Estimated by a model fitted to DFT

ML-estimated hybrid DFT (HSE06) predicts that a vacant Hf site adjacent to a substitutional Fe impurity at the Hf site (VHf–FeHf) in monoclinic hafnium dioxide (space group P21/c) (remark: shallow levels aren't counted) has a (0/-) thermodynamic transition level above the valence band edge of 1.16 eV.

ML-hybrid DFT (HSE06) gives a substitutional Mg impurity at the Zr site adjacent to a substitutional As impurity at the Zr site (MgZr–AsZr) in monoclinic hafnium zirconate (HfZrO4) (space group Pc) (alloy in an ordered configuration) (remark: shallow levels aren't counted) a (-/3-) thermodynamic transition level above the valence band edge of 3.71 eV.

ML-estimated hybrid DFT (HSE06) gives a vacant Si site adjacent to a substitutional B impurity at the Si site (VSi–BSi) in low quartz (silicon(IV) oxide) (remark: shallow levels aren't counted) a (3-/4-) thermodynamic transition level above the valence band edge of 6.03 eV.

surrogate hybrid DFT (HSE06) predicts that a substitutional In impurity at the Al site adjacent to a substitutional F impurity at the O site (InAl–FO) in alpha-aluminium oxide (space group R-3c) (remark: shallow levels aren't counted) has a (+/-) thermodynamic transition level above the valence band edge of 6.59 eV.

ML-predicted hybrid DFT (HSE06) predicts that O in an interstitial position adjacent to a substitutional Bi impurity at the Si site (O_i–Bi_Si) in 4H-carborundum (remark: shallow levels aren't counted) has a (-/3-) thermodynamic transition level above the valence band edge of 3.1 eV.

estimated hybrid DFT (HSE06) predicts that O in an interstitial position adjacent to a vacant Ga site (O_i–Va_Ga) in gallium mononitride (GaN) (remark: shallow levels aren't counted) has a (2-/3-) thermodynamic transition level above the valence band edge of 2.66 eV.

estimated hybrid DFT (HSE06) gives Ba on Zr's site next to C on O's site in monoclinic ZrO2 (space group P21/c) (remark: shallow levels aren't counted) a (2+/-) thermodynamic transition level above the valence band edge of 3.34 eV.